Estimates, from a fitted model

# ML-estimated thermal conductivity [W/(m K)]
SrMnS3 = 1.22
MnV2Te7 = 1.65
ordered Si0.25Sn0.75Cd2 = 16.6
Li0.28Na0.72F = 8.3
tungsten oxydichloride = 5.3
Zr3Ni4Se10 = 1.89
ordered Li2Te0.5S2.5 = 1.42
Rb6Fe21ClO34 = 4.27
K2InBi3Se7 = 0.53
Sr3SbF9 = 0.98
LiBrO3 = 1.43
tribarium diantimonide [P-3m1] = 1.04
Rb2Si2S5 = 1.11
Na6Ag2Se6Pb = 0.54
Ti4PtBi2 = 2.10
CsScSe2 = 1.39
Hf0.3Zr4.7Sb3P = 7.6
SmRh4N12 = 11.0
Lu3Au5O12 = 4.10
Pr2NF3 = 2.91
OMgBi = 11.2
Rb3PSe3 = 0.67
NdTe2SbO = 1.13
ordered Cs0.5Na1.5Se [C2/m] = 1.29
Nb0.9234Ta0.0286B2 = 88
SrCa3Nb2O9 = 2.03
YAsTe = 1.97
Cu0.17Fe0.83Cr2Se4 = 2.28
Sr3AlP3 = 1.64
GaS2Au = 2.74
Ca2NiAg2Se2O2 [I4/mmm] = 1.51
Al4S3 = 3.26